Estimated by a model fitted to DFT

* wurtz-stannite Cu₂HgSiS₄(010) on tetragonal Cs₂HgO₂(101): ML-predicted r2SCAN+rVV10 work of separation 0.24 J/m²
* face-centered cubic Ag(111) on cubic LuPd(111): ML-predicted r2SCAN+rVV10 work of separation 2.3 J/m²
* hexagonal Zr₅Si₃(101̄1) on α-BaCu₂S₂(001): ML-predicted r2SCAN+rVV10 (remark: this method failed a lab check: work of separation) work of separation 3.28 J/m²
* cubic LiZn(111) on cubic PbSe(100): ML-predicted r2SCAN+rVV10 (remark: this method failed a lab check: work of separation) work of separation 0.95 J/m²
* bcc Cs(110) on tetragonal CuAu(001): ML-predicted r2SCAN+rVV10 work of separation 1.04 J/m²
* hexagonal ZrB₂(0001) on C15 MgCu₂(111): ML-predicted r2SCAN+rVV10 work of separation 3.84 J/m²
* I4/mmm BaO2(001) on Pnma Sb2S3(100): ML-predicted r2SCAN+rVV10 work of separation 0.3 J/m²
* cubic Nb₃Al₂C(100) on cubic Mo₃Si(110): ML-predicted r2SCAN+rVV10 work of separation 4.59 J/m²
* L12 HfIr₃(100) on cubic SrZrO₃(100): ML-predicted r2SCAN+rVV10 (remark: this method failed a lab check: work of separation) work of separation 1.94 J/m²
* orthorhombic Cu₂SnTe₃(121) on tetragonal Ta₅Si₃(101): ML-predicted r2SCAN+rVV10 work of separation 2.84 J/m²
* rhombohedral Ni₃S₂(101̄1) on tetragonal TiAl(110): ML-predicted r2SCAN+rVV10 work of separation 3.11 J/m²
* orthorhombic ZrPtGe(001) on D03 Fe₃Al(100): ML-predicted r2SCAN+rVV10 work of separation 3.89 J/m²